| Crystal | Space group | Theory | Density of states effective mass of holes [m₀] |
|---|---|---|---|
| MgAs₂Se₄ | P1, no. 1 | ML-r2SCAN+rVV10 | 2.29 |
| BaSrMgP2 | Cmc21 | ML-r2SCAN+rVV10 | 0.86 |
| BaVO₅ | R3̄c, no. 167 | ML-DFT-r2SCAN | 8.9 |
| Ho2Zr2O7 | Fd-3m | ML-DFT-r2SCAN | 3.22 |
| Sr₃SbP | Pmmn, no. 59 | ML-r2SCAN+rVV10 | 1.04 |
| Sn₅H₅HgClFe₅O₄ | P1̄, no. 2 | ML-r2SCAN+rVV10 | 5.2 |
| Li₄NBr | P4/mmm, no. 123 | ML-HSE06 with spin–orbit coupling | 6.1 |
| Ca₂₂H₂₄CuN₄O₄ | P1̄, no. 2 | ML-r2SCAN+rVV10 | 6.7 |